Machine-learning estimates

Compound	Space group	System	Method	Remark	Result
monolayer MoSSe (S side down) on Pb(110)	-	-	ML-r2SCAN+rVV10 with HSE06 band edges	this method failed a lab check	n-SBH 0.22 eV
Sc3Ge(110) slab	I-4	-	ML-r2SCAN+rVV10	-	surface energy per unit area 1.44 J m-2
InGaAs2(110)/RhSn interface	-	-	ML-r²SCAN	-	energy per unit interface area 0.75 J m-2
NiTe2(0001) on Na2Te(110), lattice match 2	-	-	ML-r2SCAN+rVV10 with HSE06 band edges	this method failed a lab check	n-SBH 1.57 eV
Hf2N2Se	P6_3/mmc	selenium-site fluorine	ML-r2SCAN with HSE06 band edges	further charges may be stable	acceptor level (0/-1) above Ev 1.80 eV
CuBiLiSbS4(230) slab	Pmn2_1	-	ML-r²SCAN	-	ionisation energy 4.92 eV
a-Sn–Ge–S (39 at.% Sn, 43 at.% Ge and 18 at.% S)	-	-	ML-r2SCAN+rVV10	a learned potential made the glass	modulus of elasticity 54 GPa
Ti2Pb	P63/mmc	(20-21) surface	ML-r²SCAN	-	work function φ 4.02 eV